crystal; symmetry; system; functional; remark; result
BaMnO(ScO3); Pnma; (100) surface, from the bulk band edges; ML-HSE06 hybrid DFT; -; IP 4.61 eV
chromium titanium oxide (Cr2TiO5); Cmcm; point defect O_i; ML-HSE06 hybrid DFT; further charges may be stable; E(1+/0) - E_VBM 0.76 eV
amorphous As23Se64Te13; -; -; ML-r2SCAN with HSE06's shift; "a learned potential made the glass; this method failed a lab check"; predicted optical gap E_opt from Tauc extrapolation 1.23 eV
Al4 Cu3 La4 Mg1 Tm3; P-3m1; -; ML-r2SCAN meta-GGA; -; bulk modulus K 58 GPa
P4_32_12 SiO2(100) covered by F-43m YPtSb(100); -; -; ML-r2SCAN+rVV10; this method failed a lab check; ideal work of separation (W_sep) 2.40 J m-2
Ba2 Ge2 Mg1 O7; P-42_1m; point defect Cr_Ge; ML-r2SCAN with HSE06 band edges; further charges may be stable; E(0/1-) - E_VBM 4.72 eV
Pm-3m Sc3InN(111) on Fm-3m Al(111); -; -; ML-r2SCAN+rVV10; this method failed a lab check; ideal work of separation (W_sep) 2.82 J m-2
P4/mbm Ta3B2(110) on Pnma YAlO3(100); -; -; ML-r2SCAN+rVV10; this method failed a lab check; ideal work of separation (W_sep) 2.29 J m-2